Surrogate-model predictions

compound; method; remark; result
Pd (100) on top of Ag2ZnSiO4 (010); surrogate r2SCAN+rVV10; this method failed a lab check: work of separation; work of separation per unit area 1.73 J/m^2
film of V (110) on Ta-ended TaN (10−11) (tungsten carbide type); surrogate r2SCAN+rVV10; this method has passed no lab check, and failed one on pairs that react; interface separation energy 4.71 J/m^2
C2/c Y2SiO5(10-1) on R-3m AgScO2(01-12); surrogate r2SCAN+rVV10; -; work of separation per unit area 1.14 J/m^2
NdMg2 (111) on top of PbI2 (0001); surrogate r2SCAN+rVV10; this method failed a lab check: work of separation; work of separation per unit area 0.93 J/m^2
Co2Si (100) on top of Pd7Se4 (010); surrogate r2SCAN+rVV10; -; work of separation per unit area 3.39 J/m^2
ThN (100) on top of Sr2Sn (100); surrogate r2SCAN+rVV10; this method failed a lab check: work of separation; work of separation per unit area 0.92 J/m^2
Ti (0001) on top of Co2MnGe (100); surrogate r2SCAN+rVV10; -; work of separation per unit area 5.45 J/m^2
La3TaO7 (100) on top of Cu3VS4 (100); surrogate r2SCAN+rVV10; -; work of separation per unit area 1.31 J/m^2
film of Cr (110) on ilmenite-type MgTiO3 (10−14); surrogate r2SCAN+rVV10; this method failed a lab check: a work of adhesion's change between two substrates; interface separation energy 1.84 J/m^2
TiAl (001) on top of Ag2ZnSnS4 (001); surrogate r2SCAN+rVV10; this method failed a lab check: work of separation; work of separation per unit area 3.51 J/m^2
SrSe (100) on top of AlP (100); surrogate r2SCAN+rVV10; -; work of separation per unit area 0.79 J/m^2
Nb (110) on top of Li2AgSb (110); surrogate r2SCAN+rVV10; this method failed a lab check: work of separation; work of separation per unit area 2.5 J/m^2